About these data: all values are estimated by a machine-learned model of the named method and are neither calculated nor measured. Some random noise has been added.

For reference, the ML-predicted HSE06 defect-pair binding energy for a vacancy left by a missing O atom in crystalline InGaZnO4, with Ga and Zn ordered in rows after capturing one Ti atom in an interstitial position (remark: all defects neutral) is 0.8 eV.
With ML-predicted HSE06, the defect-pair binding energy (all species neutral, positive for attraction) for a defect pair in zinc-blende ZnTe with a single Ti atom replacing Zn next to interstitial Na is 0.48 eV.
The ML-predicted HSE06 prediction for the defect-pair binding energy (all species neutral, positive for attraction) of the 1NN complex of an extra O atom between lattice sites with substitutional S on the O site in litharge-type SnO is -0.64 eV.
The predicted neutral-pair binding energy for the Br_O substitutional defect and one Zn atom in an interstitial position side by side in GeO2 (P3121), using ML-predicted HSE06, is -0.45 eV.
According to ML-predicted HSE06, the neutral binding energy (referenced to the two isolated neutral defects, positive if pairing is favoured) for a pair of adjacent defects in hafnon, HfSiO4 comprising Ru at an interstitial site and F at an interstitial site equals 5.3 eV.
Question: For the Sb_Cd substitutional defect as a nearest neighbour of Mn at an interstitial site in zinc-blende CdTe, what is the neutral-pair binding energy (positive when the pair is more stable than its separate neutral parts) in ML-predicted HSE06? Answer: 1.9 eV.
The value we adopt for the ML-predicted HSE06 pair binding strength (energy by which the neutral pair lies below its separate neutral constituents) of one C atom in place of a host O atom and a single Fe interstitial in adjacent positions in the HfZrO4 (Pc) lattice is about 4.1 eV.
For a system consisting of the first-neighbour pair formed by an extra Co atom between lattice sites and substitutional P on the Ti site in TiO2 (P42/mnm), the ML-predicted HSE06 defect-pair binding energy (all species neutral, positive for attraction) is about 1.2 eV.
System: a complex of interstitial O and interstitial Sc at nearest-neighbour separation in rhombohedral LaAlO3; functional: ML-predicted HSE06; defect binding energy (pair and separate parts all uncharged, positive means bound): 5.2 eV.
Next is a defect pair in crystalline InGaZnO4, with Ga and Zn ordered in rows with the O monovacancy next to substitutional Cd on the Zn site, where ML-predicted HSE06 puts the neutral-state binding energy at 0.66 eV.
In the ML-predicted HSE06 description of an extra Au atom between lattice sites taken up by a vacancy on the Ti sublattice in anatase TiO2 (remark: all defects neutral), the defect-pair binding energy is about 4.4 eV.
